Surrogate-model predictions for real and hypothetical materials (not simulated directly).

FeNi3 (Pm-3m, No. 221)
functional: ML-r2SCAN
vib. free energy (298 K): 2 meV atom⁻¹

monoclinic double perovskite TaGdSr2O6
functional: ML-r2SCAN
vib. free energy (298 K): 17 meV atom⁻¹

Y3BiTe2 (C2/m)
functional: ML-r2SCAN
vib. free energy (298 K): -55 meV atom⁻¹

ZrNCl (C2)
functional: ML-r2SCAN
vib. free energy (298 K): 24 meV atom⁻¹

Cs2CaSe2O6 (P21/m, No. 11)
functional: ML-r2SCAN
vib. free energy (298 K): 4 meV atom⁻¹

TaLa2Ba3As3Se2O5 (C2/m, No. 12)
functional: ML-r²SCAN+rVV10
vib. free energy (298 K): -16 meV atom⁻¹

KLu2CuS4 (Cmcm)
functional: ML-r2SCAN
vib. free energy (298 K): -20 meV atom⁻¹

RuSrNaF7 (Pnma, No. 62)
functional: ML-r2SCAN
vib. free energy (298 K): 10 meV atom⁻¹